Estimated by a model fitted to DFT

* P63/mcm Zr5Ge3(10-10) on P-3m1 PtSe2(0001): ML-predicted r2SCAN+rVV10 work of separation 2.28 J/m²